Values estimated by a neural network for materials that may not exist (not calculations).

| Formula | Symmetry | System | Method | Remark | (0/-) CTL above the VBM [eV] |
|---|---|---|---|---|---|
| Ba1 Hf1 O9 Si3 | No. 188 | aluminum on the hafnium site (Al_{Hf}) | ML-HSE06 hybrid DFT | further charges may be stable | 0.91 |
| Ti3N4 | Pnma | Al on Ti's site | ML-r2SCAN with HSE06 band edges | further charges may be stable | 0.01 |